| compound | theory | remark | electron barrier [eV] |
|---|---|---|---|
| C2/m NbAs2(20-1) on C2221 Y3TaO7(100) | ML-r²SCAN+rVV10 with HSE06 band edges | this method failed a lab check | 2.22 |
| I4/mcm CuAl2(101) on Pbca HfO2(010), fit 2 | ML-r²SCAN+rVV10 with HSE06 band edges | this method failed a lab check | 1.11 |
| Ti (0001)/Lu$_2$WO$_6$ (001) stack | ML-r²SCAN+rVV10 with HSE06 band edges | this method failed a lab check | 0.57 |
| Pnma TiSi(210) on Fm-3m LiBr(100) | ML-r²SCAN+rVV10 with HSE06 band edges | this method failed a lab check | 2.82 |
| Ga (001)/Sb$_2$Te$_3$ (0001) stack | ML-r²SCAN+rVV10 with HSE06 band edges | this method failed a lab check | -0.26 |
| Nb$_4$AlC$_3$ (0001)/SrBi$_2$Ta$_2$O$_9$ (100) stack | ML-r²SCAN+rVV10 with HSE06 band edges | this method failed a lab check | 0.95 |
| P63/mmc AuSn(10-10) on Cc Cu2SnS3(010) | ML-r²SCAN+rVV10 with HSE06 band edges | this method failed a lab check | 0.03 |
| P4/nmm CuMnAs(001) on Fd-3m Lu2Ti2O7(100) | ML-r²SCAN+rVV10 with HSE06 band edges | this method failed a lab check | 0.81 |
| Fm-3m Pt(100) on P21/c La2SiO5(10-1) | ML-r²SCAN+rVV10 with HSE06 band edges | this method failed a lab check | 3.59 |
| Th (100)/GaAs (100) stack | ML-r²SCAN+rVV10 with HSE06 band edges | this method failed a lab check | 0.77 |
| Li (100)/SiB$_3$ (110) stack | ML-r²SCAN+rVV10 with HSE06 band edges | this method failed a lab check | 0.73 |
| Pt (100)/LuN (100) stack | ML-r²SCAN+rVV10 with HSE06 band edges | this method failed a lab check | 0.32 |
| ZrSiS (001)/t-ZrO$_2$ (001) stack | ML-r²SCAN+rVV10 with HSE06 band edges | this method failed a lab check | 1.39 |
| Pm-3m LuPd(111) on P63/mmc BN(0001), fit 2 | ML-r²SCAN+rVV10 with HSE06 band edges | this method failed a lab check | 1.37 |
| Im-3m Fe(110) on F-43m BAs(111)B | ML-r²SCAN+rVV10 with HSE06 band edges | this method failed a lab check | 1.24 |
| Nd (0001)/Sr$_2$TiO$_4$ (001) stack | ML-r²SCAN+rVV10 with HSE06 band edges | this method failed a lab check; 4f levels left out | -0.04 |
| P6/mmm MgB2(10-11) on Pca21 CoAsS(010) | ML-r²SCAN+rVV10 with HSE06 band edges | this method failed a lab check | 0.74 |
| NbAs$_2$ (10-1)/monoclinic P$_2$O$_5$ (001) stack | ML-r²SCAN+rVV10 with HSE06 band edges | this method failed a lab check | 1.65 |
| Re (0001)/HgCdO$_2$ (100) stack | ML-r²SCAN+rVV10 with HSE06 band edges | this method failed a lab check | 0.07 |
| P42/mnm MoO2(100) on Fd-3m Gd2Ti2O7(100) | ML-r²SCAN+rVV10 with HSE06 band edges | this method failed a lab check; 4f levels left out | 1.11 |
| TiRu (100)/Ba$_4$As$_2$O (001) stack | ML-r²SCAN+rVV10 with HSE06 band edges | this method failed a lab check | -0.01 |
| Ag$_3$Sn (100)/hexagonal GaN (10-10) stack | ML-r²SCAN+rVV10 with HSE06 band edges | this method failed a lab check | 1.28 |
| YNi$_2$ (110)/RbCl (100) stack | ML-r²SCAN+rVV10 with HSE06 band edges | this method failed a lab check | 0.79 |
| NdHg (110)/CdP$_2$ (010) stack | ML-r²SCAN+rVV10 with HSE06 band edges | this method failed a lab check; 4f levels left out | 0.92 |